Estimates from a network trained on simulations for possibly hypothetical materials (not simulated directly)

Compound	Symmetry	System	Method	Ionization energy [eV]
(01-12)-oriented RaCN2 surface	R-3m	-	ML-r²SCAN+rVV10	3.86
(010)-oriented RbCrAs2O7 surface	P2/c	from the bulk band edges	ML-r²SCAN+U	6.29